Approximate values: calculated results with some random noise added.

With exchange and correlation described by approximate DFT-HSE06, the metastable (0/−) level's depth below the conduction band minimum for the Oᵢ–Oᵢ complex in baddeleyite-type HfO₂ (remark: O_i–O_i(0) is lower with its parts further apart) is about 3.17 eV.
The approximate DFT-HSE06 data give the metastable (+/0) level's depth below the conduction band minimum for the S_N–O_N complex in AlN as 1.61 eV.
Going by approximate DFT-HSE06, the metastable (+/0) level's depth below the conduction band minimum for the Hᵢ–Ti_Al complex in AlN should be 4.40 eV.
The metastable (3−/4−) level's depth below the conduction band minimum for the Hᵢ–P_Si complex in Si₂N₂O (Cmc2₁, orthorhombic) (remark: some electrons of P_Si–H_i(-4) may be the host's own; P_Si–H_i(-4) may not be converged; the host may rearrange around P_Si–H_i(-4)), according to approximate DFT-HSE06, is 0.5 eV.
For the Zr_Hf–Mg_Hf complex in ferroelectric orthorhombic HfO₂, approximate DFT-HSE06 gives the metastable (0/−) level's depth below the conduction band minimum as about 4.65 eV.
Our approximate DFT-HSE06 estimate of the metastable (4+/3+) level's depth below the conduction band minimum for the Ta_Sn–N_O complex in rutile SnO₂ is about 2.40 eV.
At the approximate DFT-HSE06 level, the metastable (−/2−) level's depth below the conduction band minimum for Ge_Si in beta-Si₃N₄ is about 1.86 eV.
The approximate DFT-HSE06 value of the metastable (2+/+) level's depth below the conduction band minimum for the Zn_Ga–N_O complex in ZnGaInO₄ (P2/m, monoclinic, ordered alloy structure) (remark: the host may rearrange around N_O–Zn_Ga(+2)) is 1.4 eV.
Note on the Mg_Hf–C_O complex in HfO₂ (Pca2₁, orthorhombic): metastable (0/−) level's depth below the conduction band minimum with approximate DFT-HSE06 is 2.51 eV.
The metastable (0/−) level's depth below the conduction band minimum that approximate DFT-HSE06 assigns to Al on Ti's site next to Y on Ti's site in anatase TiO2 (I41/amd) is about 1.68 eV.
Within the approximate DFT-HSE06 approximation, the metastable (+/0) level's depth below the conduction band minimum for V_O in ZnO takes the value 0.9 eV.
Property: metastable (6+/5+) level's depth below the conduction band minimum; system: the Hᵢ–C_O complex in monoclinic ZrO₂ (P2₁/c, monoclinic) (remark: C_O–H_i(+5) may not be converged); approximate DFT-HSE06 value: 3.47 eV.
Estimated metastable (2+/+) level's depth below the conduction band minimum for the V_Zn–S_O complex in ZnO (remark: S_O–v_Zn can rearrange into a lower defect) (approximate DFT-HSE06): 1.9 eV.
